Read every value below as a machine-learned estimate of what the stated method would give, not as a calculation or measurement. Some random noise has been added.

Method: ML-r2SCAN meta-GGA; property: bulk-to-interface transfer energy (dopant energy at the best interface site minus that in the semiconductor); structure: an interstitial Au atom at the interface of Ge (111) with an overlayer of Ta (bcc) (remark: an idealized interface); value: -2.0 eV.
The value we adopt for the ML-r2SCAN meta-GGA segregation energy (minimum dopant energy over interface sites minus its energy within the semiconductor) of the Al-on-Si substitution in the interfacial region of Pd/Si (001) (remark: an idealized interface) is -2.0 eV.
Property: relaxed separation work (lower of the values for leaving the impurity on the film or on the substrate); system: Bi (0001) on NiSi (210) with 7.1e14 O atoms per square centimetre between them (remark: not checked against measurements); ML-r2SCAN meta-GGA value: 0.3 J/m2.
With ML-r2SCAN meta-GGA, the bulk-to-interface segregation energy for substitutional Zn at the plane of contact between Hf5Si3 and SiGe (110) (remark: an idealized interface) is -1.2 eV.
Note on a layer of Sn (100) on a substrate of YF3 (001) with 1.0e15 O atoms per square centimetre sandwiched between them (remark: this method failed a lab check: a work of adhesion's change between two substrates): work of separation (relaxed, with the impurity staying on whichever surface gives the lower energy) with ML-r2SCAN+rVV10 is 1.07 J/m2.
For the bulk-to-interface segregation energy of C on the Si sublattice placed at the YAu (relaxed from COD 1510318)-on-Si (110) interface (remark: an idealized interface), ML-r2SCAN meta-GGA yields -1.38 eV.
The ML-r2SCAN meta-GGA functional places the segregation energy (energy change on moving the dopant from inside the semiconductor to its most stable interface site) for S occupying one Si site at the interface of VGe2 on SiGe (001) (remark: an idealized interface) at about -2.6 eV.
For reference, the ML-r2SCAN meta-GGA minimum segregation energy (interface minus semiconductor interior, at the most favourable site) for P at a site normally held by Si where LaB6 meets Si (111) (remark: an idealized interface) is -0.86 eV.
